Machine-learning estimates (not simulated directly).

Formula & Symmetry & Functional & Total (electronic + ionic) dielectric constant \\
\hline
C5 Mg4 N10 Zn1 & C2, no. 5 & ML-r²SCANh & 7.6 \\